Values estimated by a neural network for real and hypothetical materials

With ML-r2SCAN+U, with HSE06's ε∞, we obtain for VCoSn5PdO16 in Pm a total (electronic + ionic) dielectric constant of 17.8. With ML-r2SCAN and r2SCAN+rVV10, we obtain for magnesium cadmium tin phosphide (MgCdSn2P4) in Fmm2, no. 42 a total (electronic + ionic) dielectric constant of 11.8. Calculations on Ge3 Mg2 O8 in C2/m, no. 12 with ML-r2SCAN yield a total (electronic + ionic) dielectric constant of 9.1. Calculations on KTl2AuSe4 in I4/mcm with ML-r2SCAN and r2SCAN+rVV10 yield a total (electronic + ionic) dielectric constant of 16.5. With ML-r2SCAN, we obtain for cesium gadolinium tungsten oxide (CsGdW2O8) in P-3m1, no. 164 a total (electronic + ionic) dielectric constant of 6.7. With ML-r2SCAN+U and HSE06, we obtain for ZnV2O6 in Cm a total (electronic + ionic) dielectric constant of 17.3. With ML-r2SCAN and r2SCAN+rVV10, we obtain for Cl13 In1 K4 Rb2 Sc2 in C2/c, no. 15 a total (electronic + ionic) dielectric constant of 9.4. With ML-r2SCAN, we obtain for yttrium aluminum oxide (Y3Al5O12) in P-3, no. 147 a total (electronic + ionic) dielectric constant of 13.1.